Within ML-r2SCAN, the (131) surface of Sr8Ni3N8 in C2/m is found to have an ionization energy of 2.69 eV.
The (102) face of magnesium calcium beryllium oxide (MgCa<sub>2</sub>BeO<sub>4</sub>) in I-42m was studied in ML-r2SCAN, where its ionization energy equals 4.39 eV.
The (110) face of magnesium cadmium telluride (Mg<sub>2</sub>CdTe<sub>3</sub>) in Cmc2<sub>1</sub> was studied in ML-r2SCAN+rVV10, where its ionization energy equals 6.07 eV.
Within ML-r2SCAN, a Ba<sub>3</sub>In<sub>3</sub>SbSi<sub>2</sub>O<sub>14</sub>(10-10) slab in P321 is found to have an ionization energy of 5.56 eV.
a Ca<sub>4</sub>N<sub>2</sub>S(001) slab in I4<sub>1</sub>/amd was studied in ML-r2SCAN+rVV10, where its ionization energy equals 3.07 eV.
Within ML-r2SCAN+U, the (10-1) face of manganese vanadium oxide (MnV<sub>2</sub>O<sub>6</sub>) in P-1 is found to have an ionization energy of 6.46 eV.
The (102) face of lithium copper sulfide (LiCuS) in P4/ncc was studied in ML-r2SCAN+rVV10, where its ionization energy equals 3.88 eV.
an In<sub>2</sub>SiO<sub>5</sub>(10-1) slab in C2/c was studied in ML-r2SCAN, where its ionization energy equals 7.30 eV.
Within ML-r2SCAN+rVV10, the (011) face of bismuth gold hafnium telluride (BiAuHfTe<sub>4</sub>) in P-1 is found to have an ionization energy of 4.99 eV.
The (100) surface of SrTi3O7 in Pnma was studied in ML-r2SCAN, where its ionization energy equals 5.40 eV.
Within ML-r2SCAN, the (110) face of gadolinium yttrium lead oxide (Gd<sub>3</sub>YPb<sub>4</sub>O<sub>14</sub>) in Fd-3m is found to have an ionization energy of 5.46 eV.
an AlPO<sub>4</sub>(130) slab in Cm was studied in ML-r2SCAN, where its ionization energy equals 7.79 eV.
The (10-10) face of mercury indium selenide (HgIn<sub>2</sub>Se<sub>2</sub>) in P-6m2 was studied in ML-r2SCAN, where its ionization energy equals 5.42 eV.
a Cs<sub>2</sub>Ba(CO<sub>3</sub>)<sub>2</sub>(0001) slab in R-3m was studied in ML-r2SCAN, where its ionization energy equals 3.62 eV.
Within ML-r2SCAN, the (110) face of strontium protactinium nitride (SrPa<sub>2</sub>N<sub>4</sub>) in Cmcm is found to have an ionization energy of 3.48 eV.
a K<sub>2</sub>ReCl<sub>5</sub>F(107) slab in I4mm was studied in ML-r2SCAN, where its ionization energy equals 6.04 eV.
Within ML-r2SCAN, the (001) surface of Ca2TiO4 in I4/mmm is found to have an ionization energy of 4.73 eV.
The (010) face of zinc telluride (ZnTe) in Pnnm was studied in ML-r2SCAN, where its ionization energy equals 5.43 eV.
Within ML-r2SCAN, the (100) face of lead indium oxide (PbIn<sub>2</sub>O<sub>4</sub>) in Pnma is found to have an ionization energy of 5.12 eV.
Within ML-r2SCAN, the (001) face of rubidium magnesium oxide (Rb<sub>2</sub>Mg<sub>3</sub>O<sub>4</sub>) in Amm2 is found to have an ionization energy of 2.25 eV.
Within ML-r2SCAN+rVV10, the (103) face of rubidium zinc phosphide (RbZn<sub>4</sub>P<sub>3</sub>) in P4/mmm is found to have an ionization energy of 3.75 eV.
Within ML-r2SCAN+rVV10, an In<sub>6</sub>TeO<sub>12</sub>(10-11) slab in R-3 is found to have an ionization energy of 6.69 eV.
Within ML-r2SCAN, a CsPuTeO<sub>6</sub>(001) slab in Imma is found to have an ionization energy of 4.66 eV.
a KZnAsO<sub>4</sub>(112) slab in I-4 was studied in ML-r2SCAN, where its ionization energy equals 6.54 eV.